Surrogate-model predictions

* I41md NbP(101) on F-43m GaN(100): surrogate r2SCAN+rVV10 (remark: this method failed a lab check: work of separation) work of separation 3.56 J m-2